Approximate values from a learned model for real and hypothetical materials (not first-principles results)

AgMgInS3 (Cm) by ML-r2SCAN+rVV10 shifted to the HSE06 gap => estimated onset above band gap 0.17 eV
In4SnTe7 (Pmn21) by ML-r2SCAN+rVV10 shifted to the HSE06 gap => estimated onset above band gap 0.19 eV
ScTcBr$_{2}$Cl$_{4}$ (P$\bar{4}$2$_{1}$m) by ML-r2SCAN+rVV10 shifted to the HSE06 gap => estimated onset above band gap 0.06 eV
C12H9Br2N3Pb (Cc) by ML-r2SCAN+rVV10 shifted to the HSE06 gap => estimated onset above band gap 0.07 eV
Sr$_{2}$LaCu$_{2}$AlO$_{7}$ (Ima2) by ML-r2SCAN shifted to the HSE06 gap => estimated onset above band gap 0.45 eV
PbLi4O8 (C2/m) by ML-r2SCAN+U shifted to the HSE06 gap => estimated onset above band gap 0.30 eV
Li$_{2}$PbP$_{2}$O$_{7}$ (P$\bar{1}$) by ML-r2SCAN shifted to the HSE06 gap with spin–orbit coupling => estimated onset above band gap 0.11 eV
BaTiMoC$_{2}$O$_{10}$ (C2) by ML-r2SCAN shifted to the HSE06 gap => estimated onset above band gap 0.16 eV
K$_{4}$Sb$_{2}$O$_{5}$ (Cm) by ML-r2SCAN shifted to the HSE06 gap => estimated onset above band gap 0.11 eV
B3NbO7 (P-1) by ML-r2SCAN shifted to the HSE06 gap => estimated onset above band gap 0.17 eV
NiGa5(PO4)6 (P1) by ML-r2SCAN+U shifted to the HSE06 gap => estimated onset above band gap 0.05 eV
NaCaMnInSi$_{4}$O$_{12}$ (C2) by ML-r2SCAN+U shifted to the HSE06 gap => estimated onset above band gap 1.24 eV
K$_{2}$AlH$_{5}$ (P4/mmm) by ML-r2SCAN shifted to the HSE06 gap => estimated onset above band gap 1.29 eV
Cs$_{2}$Pt(SN)$_{4}$Br$_{2}$ (C2/c) by ML-r2SCAN shifted to the HSE06 gap => estimated onset above band gap 0.11 eV
AgAlGa$_{2}$O$_{4}$ (P$\bar{6}$m2) by ML-r2SCAN shifted to the HSE06 gap => estimated onset above band gap 1.32 eV
YScSiO$_{5}$ (C2/c) by ML-r2SCAN shifted to the HSE06 gap with spin–orbit coupling => estimated onset above band gap 0.23 eV
Na$_{4}$Ag$_{2}$O$_{3}$ (Pn$\bar{3}$m) by ML-r2SCAN shifted to the HSE06 gap => estimated onset above band gap 0.65 eV
Co$_{3}$Si$_{8}$Se$_{4}$Cl$_{2}$O$_{24}$ (C2/m) by ML-r2SCAN+U shifted to the HSE06 gap => estimated onset above band gap 0.43 eV
Cs$_{3}$CeAc$_{3}$Te$_{8}$ (P1) by ML-r2SCAN+rVV10 shifted to the HSE06 gap => estimated onset above band gap 0.21 eV
Am(CO3)F (P-62m) by ML-r2SCAN shifted to the HSE06 gap => estimated onset above band gap 0.04 eV
Na7PaO6 (P1) by ML-r2SCAN shifted to the HSE06 gap => estimated onset above band gap 0.34 eV
Ce1 Cs3 Se6 Sr2 (No. 12) by ML-r2SCAN+rVV10 shifted to the HSE06 gap => estimated onset above band gap 0.16 eV
ordered GeTe$_{0.75}$S$_{0.25}$ (R3m) by ML-r2SCAN+rVV10 shifted to the HSE06 gap => estimated onset above band gap 0.19 eV
Sc3SbTe6 (P21/c) by ML-r2SCAN+rVV10 shifted to the HSE06 gap => estimated onset above band gap 0.21 eV
SrZrCl6 (R-3) by ML-r2SCAN shifted to the HSE06 gap => estimated onset above band gap 0.05 eV
Tl$_{2}$PbZrSe$_{4}$ (C2/c) by ML-r2SCAN+rVV10 shifted to the HSE06 gap => estimated onset above band gap 1.01 eV
KNa2NbO4 (I-42m) by ML-r2SCAN shifted to the HSE06 gap => estimated onset above band gap 0.53 eV
SrN$_{2}$Cl$_{2}$ (C2/m) by ML-r2SCAN+rVV10 shifted to the HSE06 gap => estimated onset above band gap 0.22 eV
Ca$_{3}$MgTe$_{3}$Se (P6$_{3}$/mmc) by ML-r2SCAN+rVV10 shifted to the HSE06 gap => estimated onset above band gap 0.91 eV
CaMgTiF8 (R-3) by ML-r2SCAN shifted to the HSE06 gap => estimated onset above band gap 0.02 eV
WO(AsO$_{4}$) (Pna2$_{1}$) by ML-r2SCAN+U shifted to the HSE06 gap => estimated onset above band gap 0.26 eV
Sr5Ge2N6 (C2/c) by ML-r2SCAN shifted to the HSE06 gap => estimated onset above band gap 0.40 eV